{"compound": "K3Bi2InS6", "space_group": "No. 160", "system": "Bi-on-K antisite (Bi_{K})", "method": "ML-DD-RSH-CAM", "remark": "further charges may be stable", "donor level (0/1+) above E_v [eV]": 2.20}
{"compound": "RbVO(P2O7)", "space_group": "No. 14", "system": "O interstitial (O_{i})", "method": "ML-HSE06", "remark": "further charges may be stable", "donor level (0/1+) above E_v [eV]": 1.56}
{"compound": "CsNaTe", "space_group": "No. 129", "system": "F dopant on a Te site (F_{Te})", "method": "ML-DD-RSH-CAM", "remark": "further charges may be stable", "donor level (0/1+) above E_v [eV]": 2.84}
{"compound": "LuNbO4", "space_group": "P2/c", "system": "Zr on Nb's site", "method": "ML-r²SCAN with HSE06 band edges", "remark": "further charges may be stable", "donor level (0/1+) above E_v [eV]": 0.62}
{"compound": "La3Mo4O16F", "space_group": "No. 2", "system": "interstitial H (H_{i})", "method": "ML-HSE06", "remark": "further charges may be stable", "donor level (0/1+) above E_v [eV]": 3.88}
{"compound": "Na3VO3S", "space_group": "Pnma", "system": "F on S's site", "method": "ML-r²SCAN with HSE06 band edges", "remark": "further charges may be stable", "donor level (0/1+) above E_v [eV]": 2.65}
{"compound": "ordered Hg0.5Cd0.5S", "space_group": "No. 33", "system": "Si dopant on a Cd site (Si_{Cd})", "method": "ML-r²SCAN+rVV10 with HSE06 band edges", "remark": "further charges may be stable", "donor level (0/1+) above E_v [eV]": 1.31}
{"compound": "strontium pyrovanadate", "space_group": "No. 12", "system": "Mo dopant on a vanadium site (Mo_{V})", "method": "ML-HSE06", "remark": "further charges may be stable", "donor level (0/1+) above E_v [eV]": 3.81}
{"compound": "Cd2SnSiAs4", "space_group": "I-4", "system": "P on Si's site", "method": "ML-r²SCAN+rVV10 with HSE06 band edges", "remark": "further charges may be stable", "donor level (0/1+) above E_v [eV]": 0.90}
{"compound": "CuBSe2", "space_group": "I-42d", "system": "F on Se's site", "method": "ML-HSE06", "remark": "further charges may be stable", "donor level (0/1+) above E_v [eV]": 1.08}
{"compound": "BiCuPtS3", "space_group": "P212121", "system": "Cu on Pt's site", "method": "ML-HSE06", "remark": "further charges may be stable", "donor level (0/1+) above E_v [eV]": 0.39}
{"compound": "(CO2)2(SO3)", "space_group": "P21", "system": "Cl on S's site", "method": "ML-DD-RSH-CAM", "remark": "further charges may be stable", "donor level (0/1+) above E_v [eV]": 4.21}
{"compound": "Ca2BeN2", "space_group": "No. 139", "system": "Be-on-N antisite (Be_{N})", "method": "ML-r²SCAN with HSE06 band edges", "remark": "further charges may be stable", "donor level (0/1+) above E_v [eV]": 1.34}
{"compound": "MgZrN2", "space_group": "No. 141", "system": "vacancy on the N sublattice (V_{N})", "method": "ML-r²SCAN with HSE06 band edges", "remark": "further charges may be stable", "donor level (0/1+) above E_v [eV]": 1.61}
{"compound": "Ba3Ca2Si2N6", "space_group": "No. 15", "system": "O dopant on a N site (O_{N})", "method": "ML-DD-RSH-CAM", "remark": "further charges may be stable", "donor level (0/1+) above E_v [eV]": 2.93}
{"compound": "Zn4P6N12O", "space_group": "No. 217", "system": "O interstitial (O_{i})", "method": "ML-r²SCAN with HSE06 band edges", "remark": "further charges may be stable", "donor level (0/1+) above E_v [eV]": 0.84}
{"compound": "SrZrV2O8", "space_group": "No. 119", "system": "La dopant on a Sr site (La_{Sr})", "method": "ML-r²SCAN with HSE06 band edges", "remark": "further charges may be stable", "donor level (0/1+) above E_v [eV]": 3.51}
{"compound": "CdGeP2", "space_group": "I-42d", "system": "Ge on P's site", "method": "ML-DD-RSH-CAM", "remark": "further charges may be stable", "donor level (0/1+) above E_v [eV]": 0.13}
{"compound": "MnGeTe2", "space_group": "No. 166", "system": "vacancy on the Te sublattice (V_{Te})", "method": "ML-r²SCAN with HSE06 band edges", "remark": "further charges may be stable", "donor level (0/1+) above E_v [eV]": 0.25}
{"compound": "ordered W0.5Mo0.5Se2", "space_group": "No. 35", "system": "interstitial H (H_{i})", "method": "ML-r²SCAN+rVV10 with HSE06 band edges", "remark": "further charges may be stable", "donor level (0/1+) above E_v [eV]": 1.08}
{"compound": "In2P2S6", "space_group": "No. 7", "system": "vacancy on the S sublattice (V_{S})", "method": "ML-r²SCAN+rVV10 with HSE06 band edges", "remark": "further charges may be stable", "donor level (0/1+) above E_v [eV]": 0.36}
{"compound": "Au2(S2O5)(SO3)2", "space_group": "No. 15", "system": "O interstitial (O_{i})", "method": "ML-r²SCAN with HSE06 band edges", "remark": "further charges may be stable", "donor level (0/1+) above E_v [eV]": 0.61}
{"compound": "luzonite-type In0.25Ga0.75N", "system": "vanadium dopant on a Ga site", "method": "ML-r²SCAN with HSE06 band edges", "remark": "further charges may be stable", "donor level (0/1+) above E_v [eV]": 1.81}
{"compound": "CdPo4(AsO4)6", "space_group": "No. 148", "system": "Po-on-Cd antisite (Po_{Cd})", "method": "ML-HSE06", "remark": "further charges may be stable", "donor level (0/1+) above E_v [eV]": 3.06}
{"compound": "Ag2GaAlTe4", "space_group": "I-4", "system": "Sr on Ag's site", "method": "ML-HSE06", "remark": "further charges may be stable", "donor level (0/1+) above E_v [eV]": 1.61}
{"compound": "aluminum antimonate", "space_group": "No. 18", "system": "vacancy on the Sb sublattice (V_{Sb})", "method": "ML-r²SCAN with HSE06 band edges", "remark": "further charges may be stable", "donor level (0/1+) above E_v [eV]": 1.32}
{"compound": "Li2GeN2", "space_group": "No. 122", "system": "Li-on-N antisite (Li_{N})", "method": "ML-r²SCAN with HSE06 band edges", "remark": "further charges may be stable", "donor level (0/1+) above E_v [eV]": 2.15}
{"compound": "cuprous oxide", "space_group": "No. 224", "system": "Zn dopant on a Cu site (Zn_{Cu})", "method": "ML-HSE06", "remark": "further charges may be stable", "donor level (0/1+) above E_v [eV]": 1.30}
{"compound": "PtGeS3", "space_group": "C2/m", "system": "S on Ge's site", "method": "ML-DD-RSH-CAM", "remark": "further charges may be stable", "donor level (0/1+) above E_v [eV]": 1.06}
{"compound": "strontium pyrotantalate", "space_group": "No. 12", "system": "Ta-on-Sr antisite (Ta_{Sr})", "method": "ML-r²SCAN with HSE06 band edges", "remark": "further charges may be stable", "donor level (0/1+) above E_v [eV]": 4.97}
{"compound": "Cr9Si2B3O22", "space_group": "No. 62", "system": "vacancy on the B sublattice (V_{B})", "method": "ML-HSE06", "remark": "further charges may be stable", "donor level (0/1+) above E_v [eV]": 1.07}
{"compound": "LuYO2(O2)", "space_group": "No. 8", "system": "Au dopant on an O site (Au_{O})", "method": "ML-r²SCAN with HSE06 band edges", "remark": "further charges may be stable", "donor level (0/1+) above E_v [eV]": 2.39}